Formula  Symmetry  System  Method  Remark  Result
monoclinic CaSnAs2O8  C2  -  ML-r²SCAN  -  shear modulus 43.7 GPa
1L phosphorene on an AuAl2(111) electrode  -  -  ML-r2SCAN+rVV10 with HSE06 band edges  this method failed a lab check  electron barrier 0.42 eV
tetragonal Sr-Ga compound Sr3Ga2  I4/mmm  (103) facet  ML-r2SCAN+rVV10  -  work function 2.73 eV
trigonal Ca2PoS2O9  P3221  niobium-for-polonium substitution (NbPo)  ML-HSE06  further charges may be stable  transition level above valence band (+1/0) 2.51 eV